crystal  space group  method  ρλ product along the best axis [×10⁻¹⁶ Ω m²]
Sr3Zn4Ga2  C2/m  ML-r²SCAN  15
La2GaPd3Zn4  P-4m2  ML-r²SCAN  11
PtTi4N3  I4mm  ML-r²SCAN  11
Ba6TiAl5  Cmmm  ML-r²SCAN  34